# Estimates from a network trained on simulations for real and hypothetical materials (not calculations)

ML-r2SCAN+rVV10 run on K₂PrBr₅ (No. 16) finished: mass density = 3.98 g cm⁻³
ML-r2SCAN run on IrAl5 (Pmma) finished: mass density = 5.66 g cm⁻³